Estimated by a model fitted to DFT

crystal  space group  system  functional  result
rutile TiO2  -  Be_Ti–V_Ti complex, q = -6  estimated r2SCAN  long-range migration barrier 1.48 eV
zinc-blende ZnTe  -  Ga atom at an interstitial site in the +3 charge state  ML-estimated HSE06  rate-limiting migration barrier 1.11 eV
LiTaO3  R3c  +2 state of S atom at an interstitial site, rhombohedral  ML-HSE06  diffusion barrier 1.35 eV
SiGe  F$\bar{4}$3m, No. 216  interstitial vanadium diffusion, ordered zinc-blende, charge state +3  ML-predicted r2SCAN  migration barrier 1.35 eV